Predictions of a model fitted to DFT for possibly hypothetical materials (not first-principles results)

With ML-HSE06 + spin-orbit coupling, we obtain for the interface of InxGa1−xAs (x = 0.5) with Si1−xGex (x = 0.1875) on Ge(110) (remark: this method failed a lab check) a hole barrier from the first layer into the second of 0.21 eV.

With ML-HSE06 + spin-orbit coupling, we obtain for the interface of AlxGa1−xSb (x = 0.125) with GaAs1−xSbx (x = 0.6875) on InAs0.75P0.25(001) (remark: this method failed a lab check) a hole barrier from the first layer into the second of 0.10 eV.

With ML-HSE06 + spin-orbit coupling, we obtain for the interface of In0.0625Ga0.9375As0.75P0.25 with In0.4375Al0.125Ga0.4375As0.5P0.5 on GaAs(001) (remark: this method failed a lab check) a hole barrier from the first layer into the second of 0.13 eV.

Calculations on In0.125Ga0.875As/InP on GaAs(001) with ML-HSE06 + spin-orbit coupling (remark: this method failed a lab check) yield a hole barrier from the first layer into the second of 0.34 eV.

Calculations on the interface of ZnxCd1−xSe (x = 0.6875) with In0.625Al0.25Ga0.125P on In0.0625Al0.9375As(001) with ML-HSE06 + spin-orbit coupling (remark: this method failed a lab check) yield a hole barrier from the first layer into the second of -0.21 eV.

With ML-HSE06 + spin-orbit coupling, we obtain for the interface of GaP with GaAs on GaAs(001) (remark: this method failed a lab check) a hole barrier from the first layer into the second of -0.28 eV.

With ML-HSE06 + spin-orbit coupling, we obtain for the interface of In0.3125Al0.125Ga0.5625N with ZnO on GaN(0001) (remark: this method failed a lab check) a hole barrier from the first layer into the second of 0.15 eV.

Calculations on the interface of Al0.125Ga0.875P0.6875Sb0.3125 with ZnxCd1−xS (x = 0.375) on InP(001) with ML-HSE06 + spin-orbit coupling (remark: this method failed a lab check) yield a hole barrier from the first layer into the second of 1.49 eV.

Calculations on the interface of AlAs1−xPx (x = 0.5) with Zn0.75Mg0.25S0.375Se0.625 on GaAs(001) with ML-HSE06 + spin-orbit coupling (remark: this method failed a lab check) yield a hole barrier from the first layer into the second of 0.69 eV.

With ML-HSE06 + spin-orbit coupling, we obtain for the interface of InxAl1−xP (x = 0.875) with GaAs1−xSbx (x = 0.9375) on InP(001) (remark: this method failed a lab check) a hole barrier from the first layer into the second of -1.25 eV.

Calculations on the interface of In0.1875Ga0.8125As0.25Sb0.75 with GaAs1−xPx (x = 0.125) on In0.375Ga0.625As(001) with ML-HSE06 + spin-orbit coupling (remark: this method failed a lab check) yield a hole barrier from the first layer into the second of 0.69 eV.

Calculations on InAs0.75P0.25/In0.1875Al0.8125As0.5625Sb0.4375 on InP(001) with ML-HSE06 + spin-orbit coupling (remark: this method failed a lab check) yield a hole barrier from the first layer into the second of -0.05 eV.

With ML-HSE06 + spin-orbit coupling, we obtain for MgS/Si0.21875Ge0.78125 on Ge(001) (remark: this method failed a lab check) a hole barrier from the first layer into the second of -2.40 eV.

Calculations on the interface of InxGa1−xN (x = 0.1875) with In0.0625Al0.0625Ga0.875N on GaN(0001) with ML-HSE06 + spin-orbit coupling (remark: this method failed a lab check) yield a hole barrier from the first layer into the second of 0.20 eV.

With ML-HSE06 + spin-orbit coupling, we obtain for Si0.5625Ge0.4375/GaAs0.3125P0.6875 on Si0.25Ge0.75(110) (remark: this method failed a lab check) a hole barrier from the first layer into the second of 0.38 eV.

Calculations on the interface of InxGa1−xP (x = 0.375) with Hg0.1875Zn0.4375Mg0.375S0.0625Se0.5Te0.4375 on Al0.625Ga0.375As(001) with ML-HSE06 + spin-orbit coupling (remark: this method failed a lab check) yield a hole barrier from the first layer into the second of -0.20 eV.

With ML-HSE06 + spin-orbit coupling, we obtain for GaAs0.125Sb0.875/Al0.625Ga0.375P on InP(001) (remark: this method failed a lab check) a hole barrier from the first layer into the second of 1.16 eV.

Calculations on GaSb/In0.875Ga0.125As0.875Sb0.125 on GaSb(001) with ML-HSE06 + spin-orbit coupling (remark: this method failed a lab check) yield a hole barrier from the first layer into the second of 0.43 eV.

Calculations on the interface of Al0.6875Ga0.3125P0.875Sb0.125 with AlP on GaAs(001) with ML-HSE06 + spin-orbit coupling (remark: this method failed a lab check) yield a hole barrier from the first layer into the second of 0.51 eV.

Calculations on the interface of MgTe with InSb on Hg0.4375Zn0.5625Te(001) with ML-HSE06 + spin-orbit coupling (remark: this method failed a lab check) yield a hole barrier from the first layer into the second of -1.58 eV.

Calculations on In0.9375Ga0.0625P/AlAs0.0625Sb0.9375 on GaSb(001) with ML-HSE06 + spin-orbit coupling (remark: this method failed a lab check) yield a hole barrier from the first layer into the second of -0.38 eV.

With ML-HSE06 + spin-orbit coupling, we obtain for the interface of In0.375Ga0.625As0.8125Sb0.1875 with AlxGa1−xAs (x = 0.3125) on InP(001) (remark: this method failed a lab check) a hole barrier from the first layer into the second of 0.22 eV.

Calculations on Si0.96875Sn0.03125/Si0.34375Ge0.5625Sn0.09375 on Si0.25Ge0.75(001) with ML-HSE06 + spin-orbit coupling (remark: this method failed a lab check) yield a hole barrier from the first layer into the second of -0.49 eV.

With ML-HSE06 + spin-orbit coupling, we obtain for Al0.1875Ga0.8125Sb/InAs0.0625P0.9375 on GaSb(001) (remark: this method failed a lab check) a hole barrier from the first layer into the second of 0.71 eV.

Calculations on Si0.4375Ge0.5625/In0.25Ga0.75P on Si0.625Ge0.375(110) with ML-HSE06 + spin-orbit coupling (remark: this method failed a lab check) yield a hole barrier from the first layer into the second of 0.65 eV.

Calculations on the interface of GaAs1−xSbx (x = 0.3125) with InxAl1−xAs (x = 0.0625) on GaAs(001) with ML-HSE06 + spin-orbit coupling (remark: this method failed a lab check) yield a hole barrier from the first layer into the second of 1.00 eV.

Calculations on the interface of In0.375Al0.25Ga0.375As with In0.3125Al0.6875As0.875P0.125 on GaAs(110) with ML-HSE06 + spin-orbit coupling (remark: this method failed a lab check) yield a hole barrier from the first layer into the second of 0.32 eV.

With ML-HSE06 + spin-orbit coupling, we obtain for the interface of ZnO with In0.1875Al0.125Ga0.6875N on Al0.75Ga0.25N(0001) (remark: this method failed a lab check) a hole barrier from the first layer into the second of -0.03 eV.

With ML-HSE06 + spin-orbit coupling, we obtain for the interface of GaAs1−xSbx (x = 0.5) with Zn0.5625Cd0.4375Se0.75Te0.25 on AlAs0.875Sb0.125(110) (remark: this method failed a lab check) a hole barrier from the first layer into the second of 0.93 eV.

Calculations on MgS0.8125Se0.1875/Ge on Al0.4375Ga0.5625As(001) with ML-HSE06 + spin-orbit coupling (remark: this method failed a lab check) yield a hole barrier from the first layer into the second of -2.46 eV.

With ML-HSE06 + spin-orbit coupling, we obtain for Al0.1875Ga0.8125As/Al0.3125Ga0.6875As0.0625P0.9375 on GaP0.8125Sb0.1875(110) (remark: this method failed a lab check) a hole barrier from the first layer into the second of 0.59 eV.

Calculations on the interface of InxAl1−xSb (x = 0.25) with InxGa1−xAs (x = 0.9375) on In0.125Ga0.875Sb(110) with ML-HSE06 + spin-orbit coupling (remark: this method failed a lab check) yield a hole barrier from the first layer into the second of 0.34 eV.